Properties predicted by machine learning for known or invented materials (not calculations).

Within ML-DFT (PBEsol), the (0001) facet of C₄HfIn₄ [P-3m1, trigonal] is found to have a surface energy of 0.30 J/m².